Surrogate-model predictions

hexagonal Cr2AlC(0001)/tetragonal K2HgO2(110) by ML-r2SCAN+rVV10 (remark: this method failed a lab check: work of separation) => W_sep 2.6 J/m^2
hexagonal Ti5Si3(0001)/hexagonal WC(11-20) by ML-r2SCAN+rVV10 => W_sep 4.2 J/m^2
rhombohedral Ni3C(01-12)/hexagonal Ti(0001) by ML-r2SCAN+rVV10 => W_sep 5.3 J/m^2
antifluorite Rh2P(110)/trigonal CaI2(0001) by ML-r2SCAN+rVV10 (remark: this method failed a lab check: work of separation) => W_sep 0.4 J/m^2
P6/mmm AlB2(10-12) on Imma BaAg2(112) by ML-r2SCAN+rVV10 => W_sep 1.8 J/m^2
Im-3m Nb(110) on P2/c ScTaO4(010) by ML-r2SCAN+rVV10 (remark: this method failed a lab check: work of separation) => W_sep 1.8 J/m^2
Cr(110) on a BeO(10−10) (wurtzite type) substrate by ML-r2SCAN+rVV10 (remark: this method failed a lab check: a work of adhesion's change between two substrates) => W_sep 1.4 J/m^2
Sr(111) on a LaScO3(100) (orthorhombic perovskite type) substrate by ML-r2SCAN+rVV10 (remark: this method failed a lab check: a work of adhesion's change between two substrates) => W_sep 0.8 J/m^2
cubic TbHg(111)/D022 NbGa3(001) by ML-r2SCAN+rVV10 => W_sep 2.6 J/m^2
Heusler Co2FeSi(100)/cubic ScS(100) by ML-r2SCAN+rVV10 => W_sep 2.2 J/m^2
Os(0001) on LiTaO3(10−10) (lithium niobate structure) by ML-r2SCAN+rVV10 (remark: this method failed a lab check: a work of adhesion's change between two substrates) => W_sep 1.4 J/m^2
trigonal Ni2In3(01-11)/fcc Al(110) by ML-r2SCAN+rVV10 => W_sep 2 J/m^2
L10 MnPt(101)/hexagonal InN(11-20) by ML-r2SCAN+rVV10 (remark: this method failed a lab check: work of separation) => W_sep 2 J/m^2
orthorhombic Cu2SnTe3(101)/L10 NbIr(101) by ML-r2SCAN+rVV10 => W_sep 2.2 J/m^2
fcc Pd(110)/tetragonal TlInSe2(100) by ML-r2SCAN+rVV10 (remark: this method failed a lab check: work of separation) => W_sep 1.9 J/m^2
tetragonal NbP(001)/tetragonal ZrS(001) by ML-r2SCAN+rVV10 => W_sep 2.7 J/m^2
Y(0001) on a ZrO2(210) (polar orthorhombic hafnia structure) substrate by ML-r2SCAN+rVV10 (remark: this method failed a lab check: a work of adhesion's change between two substrates) => W_sep 2.3 J/m^2
bcc Ta(110)/rhombohedral B(11-20) by ML-r2SCAN+rVV10 (remark: this method failed a lab check: work of separation) => W_sep 4 J/m^2
tetragonal CoGa3(111)/trigonal Ti3O(0001) by ML-r2SCAN+rVV10 => W_sep 3.8 J/m^2
Pm-3m ScPt(110) on I41/amd YSi2(103) by ML-r2SCAN+rVV10 => W_sep 2.2 J/m^2
cubic HfN(100)/pyrite-type RuTe2(100) by ML-r2SCAN+rVV10 (remark: this method failed a lab check: work of separation) => W_sep 1.9 J/m^2
Pa-3 PdSb2(110) on P63/mmc CuS(0001) by ML-r2SCAN+rVV10 => W_sep 1.2 J/m^2
cubic YPd3(100)/hexagonal MoSe2(0001) by ML-r2SCAN+rVV10 (remark: this method failed a lab check: work of separation) => W_sep 1.2 J/m^2
Pnma ZrGe(010) on I4/m Ti5Te4(110) by ML-r2SCAN+rVV10 => W_sep 1.3 J/m^2
tetragonal FePt(001)/tetragonal Cu2CdSiTe4(103) by ML-r2SCAN+rVV10 (remark: this method failed a lab check: work of separation) => W_sep 2.6 J/m^2
half-Heusler YPtSb(100)/tetragonal CaHI(001) by ML-r2SCAN+rVV10 => W_sep 0.4 J/m^2
trigonal Ta2C(0001)/rock-salt KF(100) by ML-r2SCAN+rVV10 (remark: this method failed a lab check: work of separation) => W_sep 0.4 J/m^2
orthorhombic RuB2(100)/α-Li3N(11-20) by ML-r2SCAN+rVV10 (remark: this method failed a lab check: work of separation) => W_sep 3 J/m^2
cubic LuRh2(110)/rhombohedral ZnTiO3(10-14) by ML-r2SCAN+rVV10 (remark: this method failed a lab check: work of separation) => W_sep 2.6 J/m^2
AuCu3-type TmIn3(110)/orthorhombic Pd3B(001) by ML-r2SCAN+rVV10 => W_sep 2.8 J/m^2
tetragonal ZrO2(001)/wurtzite CuI(11-20) by ML-r2SCAN+rVV10 => W_sep 0.4 J/m^2
Pt3Sn(111) on a LaInO3(010) (orthorhombic perovskite type) substrate by ML-r2SCAN+rVV10 (remark: this method failed a lab check: a work of adhesion's change between two substrates) => W_sep 1.9 J/m^2